Calculated results with some random noise added

approximate DFT-HSE06 predicts that Cu$_{i}$ migration in polar orthorhombic hafnium dioxide in Pca2$_{1}$ (charge state +1) has a migration barrier (along [0 0 1]) of 1.56 eV.